Surrogate-model predictions

Al2O3 (R-3c), As migration by the interstitial mechanism, corundum, charge +3 / ML-r²SCAN / migration barrier 3 eV
rutile germanium oxide (P42/mnm, tetragonal), diffusion of the Be_Ge-V_Ge complex, -6 charge state / ML-estimated r²SCAN / migration barrier 2.27 eV
germanium (Ge), diffusion of the Cr_Ge-V_Ge complex, -2 charge state / ML-estimated HSE06 / migration barrier 1.29 eV
SiC (F-43m), Zr migration by the interstitial mechanism, 3C, charge 0 / ML-predicted r²SCAN / migration barrier 1.68 eV
monoclinic zirconium oxide (P21/c, monoclinic), diffusion of the Mn_Zr-V_Zr complex, -1 charge state / ML-r²SCAN / migration barrier 2.91 eV
bulk 2H-tungsten(IV) selenide (P63/mmc, hexagonal), interstitial Hf diffusion, +1 charge state / ML-r²SCAN / migration barrier 1.86 eV
zinc-blende ZnS (F-43m, cubic), interstitial Mo diffusion, +1 charge state / ML-HSE06 / migration barrier 0.94 eV
diamond-cubic carbon (Fd-3m, cubic), interstitial Cr diffusion, +2 charge state / ML-HSE06 / migration barrier 2.53 eV
ordered zinc-blende In0.5Ga0.5As (P-4m2, tetragonal), interstitial Cr diffusion, +3 charge state / estimated r²SCAN / migration barrier 1.01 eV
hcp cobalt metal (P63/mmc, hexagonal), diffusion of the B_Co-V_Co complex / estimated r²SCAN / migration barrier 0.77 eV
fluorite-type cobalt disilicide (Fm-3m, cubic), diffusion of the Br_Co-V_Co complex / surrogate r²SCAN / migration barrier 2.83 eV
zinc-blende boron monoarsenide (F-43m, cubic), diffusion of the Hf_B-V_B complex, +1 charge state / estimated r²SCAN / migration barrier 4.17 eV
gallium monophosphide (GaP), interstitial Zr diffusion, +2 charge state / ML-r²SCAN / migration barrier 1.71 eV
zinc telluride (ZnTe), interstitial Fe diffusion, +2 charge state / ML-estimated HSE06 / migration barrier 0.49 eV
rhombohedral yttrium oxide fluoride (R-3m, rhombohedral), interstitial Zr diffusion, +2 charge state / ML-estimated r²SCAN / migration barrier 1.87 eV
aluminium arsenide (AlAs), interstitial O diffusion, neutral / ML-estimated HSE06 / migration barrier 2.27 eV